Output of a DFT surrogate for real and hypothetical materials (not simulated directly)

R-3m Al<sub>4</sub>C<sub>3</sub> (0001)/R3m ZrCl<sub>2</sub> (0001) by ML-r2SCAN+rVV10 with HSE06 band edges -> VBM of Al<sub>4</sub>C<sub>3</sub> relative to ZrCl<sub>2</sub> -0.2 eV
Fm-3m RbF(100) on Pm-3m LaAlO3(100) by ML-r2SCAN+rVV10 with HSE06 band edges -> VBM of RbF relative to LaAlO<sub>3</sub> -3.2 eV
R3m GeTe(11-20) on Fm-3m Rb2Se(110) by ML-r2SCAN+rVV10 with HSE06 band edges -> VBM of GeTe relative to Rb<sub>2</sub>Se 1.5 eV
P-3m1 CaMg2N2(0001) on P-6m2 GaSe(0001) by ML-r2SCAN+rVV10 with HSE06 band edges -> VBM of CaMg<sub>2</sub>N<sub>2</sub> relative to GaSe 1.3 eV
I4/mmm Ca<sub>4</sub>P<sub>2</sub>O (001)/I-42d ZnSnSb<sub>2</sub> (100) by ML-r2SCAN+rVV10 with HSE06 band edges -> VBM of Ca<sub>4</sub>P<sub>2</sub>O relative to ZnSnSb<sub>2</sub> -1.0 eV
P6<sub>3</sub>mc MgTe (11-20)/F-43m BAs (110) by ML-r2SCAN+rVV10 with HSE06 band edges -> VBM of MgTe relative to BAs -1.2 eV
Fm-3m CaSe (100)/P4<sub>2</sub>/mnm SnO<sub>2</sub> (101) by ML-r2SCAN+rVV10 with HSE06 band edges -> VBM of CaSe relative to SnO<sub>2</sub> 2.2 eV
Fd-3m La<sub>2</sub>Zr<sub>2</sub>O<sub>7</sub> (110)/P-3m1 CaI<sub>2</sub> (0001) by ML-r2SCAN+rVV10 with HSE06 band edges -> VBM of La<sub>2</sub>Zr<sub>2</sub>O<sub>7</sub> relative to CaI<sub>2</sub> 0.4 eV
Fm-3m LaP(100) on P63/mmc MoSe2(0001) by ML-r2SCAN+rVV10 with HSE06 band edges -> VBM of LaP relative to MoSe<sub>2</sub> 1.0 eV
Pmc2<sub>1</sub> AlInN<sub>2</sub> (100) [wurtzite (11-20)]/F-43m LiZnP (110) by ML-r2SCAN+rVV10 with HSE06 band edges -> VBM of AlInN<sub>2</sub> relative to LiZnP -1.3 eV
P3121 Se(10-10) on Immm Li2PdO2(001) by ML-r2SCAN+rVV10 with HSE06 band edges -> VBM of Se relative to Li<sub>2</sub>PdO<sub>2</sub> 0.2 eV
P-3m1 Ba<sub>5</sub>Ta<sub>4</sub>O<sub>15</sub> (0001)/P4<sub>2</sub>/mnm SnO<sub>2</sub> (110) by ML-r2SCAN+rVV10 with HSE06 band edges -> VBM of Ba<sub>5</sub>Ta<sub>4</sub>O<sub>15</sub> relative to SnO<sub>2</sub> 2.3 eV
Fm-3m SnTe (100)/P-3m1 CaZn<sub>2</sub>N<sub>2</sub> (0001) by ML-r2SCAN+rVV10 with HSE06 band edges -> VBM of SnTe relative to CaZn<sub>2</sub>N<sub>2</sub> 0.8 eV
Fm-3m ScN (100)/F-43m ZnSe (110) by ML-r2SCAN+rVV10 with HSE06 band edges -> VBM of ScN relative to ZnSe 0.5 eV
Fm-3m LaP (100)/P4/nmm BaHfN<sub>2</sub> (001) by ML-r2SCAN+rVV10 with HSE06 band edges -> VBM of LaP relative to BaHfN<sub>2</sub> 0.8 eV
P42/mnm MgF2(100) on F-43m SiC(100) by ML-r2SCAN+rVV10 with HSE06 band edges -> VBM of MgF<sub>2</sub> relative to SiC -5.7 eV